Estimates for ideal, clean interfaces

β-Mn-type Mo3Al2C(100) on monoclinic Nb2Se(001) by ML-predicted r2SCAN+rVV10 => work of separation (WoS) 2.4 J/m^2
cubic YZn(110) on fcc Cu(110) by ML-predicted r2SCAN+rVV10 => work of separation (WoS) 3.3 J/m^2
hexagonal Ru(0001) on cubic AuZn(111) by ML-predicted r2SCAN+rVV10 => work of separation (WoS) 3.4 J/m^2
rock salt-structured LiCl(110)–Ta(110) interface by ML-predicted r2SCAN+rVV10 (remark: this method failed a lab check: a work of adhesion's change between two substrates) => interfacial cleavage energy 0.7 J/m^2
rutile-structured SnO2(100)–W(110) interface by ML-predicted r2SCAN+rVV10 (remark: this method failed a lab check: a work of adhesion's change between two substrates) => interfacial cleavage energy 3.4 J/m^2
orthorhombic ZnSiN2(100) on cubic ScN(100) by ML-predicted r2SCAN+rVV10 => work of separation (WoS) 1.7 J/m^2
hexagonal YB2(10-10) on cubic BeS(110) by ML-predicted r2SCAN+rVV10 (remark: this method failed a lab check: work of separation) => work of separation (WoS) 1.8 J/m^2
cubic ZrRu(110) on double perovskite Ca3WO6(010) by ML-predicted r2SCAN+rVV10 (remark: this method failed a lab check: work of separation) => work of separation (WoS) 2.2 J/m^2
hexagonal BeO(10-10) on rock-salt NiO(100) by ML-predicted r2SCAN+rVV10 => work of separation (WoS) 1 J/m^2
pyrochlore Gd2Sn2O7(110) on monoclinic As2Se3(010) by ML-predicted r2SCAN+rVV10 => work of separation (WoS) 0.3 J/m^2
hexagonal Ti(0001) on monoclinic PbTi3O7(100) by ML-predicted r2SCAN+rVV10 (remark: this method failed a lab check: work of separation) => work of separation (WoS) 3 J/m^2
P-6m2 NbN(10-10) on R-3m RbHoSe2(10-14) by ML-predicted r2SCAN+rVV10 (remark: this method failed a lab check: work of separation) => work of separation (WoS) 0.6 J/m^2
tetragonal Nb4O5(201) on InSe(0001) (P-6m2) by ML-predicted r2SCAN+rVV10 (remark: this method failed a lab check: work of separation) => work of separation (WoS) 0.7 J/m^2
orthorhombic Pt2Ge3(100) on cubic RbCaF3(110) by ML-predicted r2SCAN+rVV10 (remark: this method failed a lab check: work of separation) => work of separation (WoS) 0.7 J/m^2
cubic NaBr(110) on cubic ZnGa2O4(110) by ML-predicted r2SCAN+rVV10 => work of separation (WoS) 0.7 J/m^2
orthorhombic AuSn4(010) on rhombohedral HgIn(11-20) by ML-predicted r2SCAN+rVV10 => work of separation (WoS) 1 J/m^2